README: all listed values are machine-learned estimates of what the stated method would give and should not be cited as calculations or measurements. Some random noise has been added.

For an overlayer of Cr(110) on Ta2C(01-11) (anti-CdI2 structure) with an amount of Mg equivalent to 0.57 ML at the buried interface (remark: not checked against measurements), the work of adhesion (energy per area to part the interface into relaxed surfaces, leaving the impurity where the energy is lower) at the ML-predicted r2SCAN level of theory is 2.25 J/m2.
As for the 1NN complex of one Ag atom in an interstitial position with the Sb_O substitutional defect in wurtzite BeO, the defect-pair binding energy (all species neutral, positive for attraction) with ML-predicted HSE06 comes out at about 4.1 eV.
Result for Si containing Mo at an interstitial site and one Ca atom in place of a host Si atom as nearest neighbours, ML-predicted HSE06 level, association energy (energy released on pairing, with all species neutral): 2.3 eV.
The ML-predicted HSE06 value of the neutral complex binding energy for the first-neighbour pair formed by one Hf atom in an interstitial position and a single W interstitial in SiC (P63mc) is 2.80 eV.
The table lists the ML-predicted HSE06 incremental interstitial binding energy for a single Pt interstitial bound to a vacancy decorated with four Mg on adjacent substitutional sites in germanium (remark: all defects neutral) as 3.17 eV.
In ML-predicted r2SCAN, the segregation energy associated with Co at an interstitial site at the interface between ZrN and Ge(001) (remark: an idealized interface) is -2.2 eV.
For a system consisting of Ga occupying one Sn site with an extra Li atom between lattice sites as its nearest neighbour in litharge-type SnO, the ML-predicted HSE06 pair stabilization energy (energy saved by combining two neutral defects into a neutral complex) is 1.4 eV.
In the ML-predicted r2SCAN description of the Ni_i defect sitting between the BeAu film and the Si(111) surface (remark: an idealized interface), the segregation energy (minimum dopant energy over interface sites minus its energy within the semiconductor) is -0.7 eV.
Going by ML-predicted HSE06, the interstitial-to-cluster binding energy for the defect in silicon made by adding the Ag interstitial to a single Te4V defect (remark: all defects neutral) should be about 1.36 eV.
Entry for Sn(100) on TaC(001) (rock salt structure) with 9.2 F atoms per square nanometre between them (remark: not checked against measurements): ML-predicted r2SCAN relaxed adhesion energy (work per area to split the interface, minimized over which surface keeps the impurity) = 0.17 J/m2.
Modelling a single vanadium interstitial paired with Zn substituting for Ge at nearest-neighbour distance in SiGe (F-43m) with ML-predicted HSE06, one finds that the pair binding energy (energy of the isolated neutral defects minus that of the neutral pair) is 1.8 eV.
In this work, the relaxed work of separation (impurity left on the energetically preferred surface) for ζ-Fe2N-type W2C(101) coated with RuAl(110), with F at a coverage of 3/4 ML at the boundary (remark: this method has passed no lab check, and failed one on pairs that react) at the ML-predicted r2SCAN+rVV10 level is 1.03 J/m².
Here the binding energy for F on the Se sublattice directly beside Nb at an interstitial site in zinc-blende ZnSe (remark: all defects neutral) is given by ML-predicted HSE06 as about 1.6 eV.
